Estimates for ideal, clean interfaces

ML-predicted r2SCAN+rVV10 predicts that the Pt(111)–diamond-structured C(001) interface (remark: this method failed its lab check) has an ideal work of separation (W_sep) of 4.1 J m-2.

ML-predicted r2SCAN+rVV10 predicts that orthorhombic Pd7Se4(010) covered by hexagonal Co(0001) has a separation work of 2.7 J m-2.

ML-predicted r2SCAN+rVV10 gives Cmcm BaPd(010) on F-43m ZnTe(110) (remark: this method failed a lab check: work of separation) a separation work of 0.8 J m-2.

ML-predicted r2SCAN+rVV10 predicts that monoclinic BiO2(001) covered by tetragonal Ga2Te5(101) has a separation work of 1.3 J m-2.

ML-predicted r2SCAN+rVV10 gives cubic NaBr(100) covered by cubic ScAl3(111) (remark: this method failed a lab check: work of separation) a separation work of 0.3 J m-2.

ML-predicted r2SCAN+rVV10 predicts that hexagonal Ho(10-11) covered by hexagonal Lu(0001) has a separation work of 2.4 J m-2.

ML-predicted r2SCAN+rVV10 predicts that hexagonal Mg(10-10) covered by hexagonal YSi2(11-20) has a separation work of 1.3 J m-2.

ML-predicted r2SCAN+rVV10 gives trigonal CaMg2Bi2(0001) covered by cubic PbS(100) a separation work of 0.8 J m-2.